Rough figures, taken from calculations and perturbed at random

garnet Y₃Al₅O₁₂, interstitial N (Nᵢ) diffusion, triply positive
functional: approximate r2SCAN meta-GGA
migration energy (Em) for three-dimensional transport: 0.85 eV